Rough figures, taken from calculations and perturbed at random

crystal; symmetry; case; functional; remark; result
HfO2; -; W on interstitial sites with charge +2, polar orthorhombic; approximate r2SCAN; -; hopping barrier for long-range diffusion (along [1 0 0]) 2.47 eV
wurtzite GaN; P63mc; H_i defect next to Li substituting for Ga; approximate HSE06; -; location of ε(+1/0) above the valence band edge 0.23 eV
wurtzite AlN; -; Be_Al substitution beside Be substituting for Al; approximate HSE06; -; thermodynamic charge transition level (-1/-2) from the valence band 2.01 eV
alpha-Al2O3; R-3c; nearest-neighbor pair of Zr on the Al site and a Cl_O substitution; approximate HSE06; -; binding energy (positive if they attract) (Cl_O(+1) + Zr_Al(-1) → Cl_O–Zr_Al(0)) 1.24 eV
4H-SiC; -; N_C-N_i complex; approximate HSE06; N_i can rearrange into a lower defect; pair binding energy at total charge 0 1.45 eV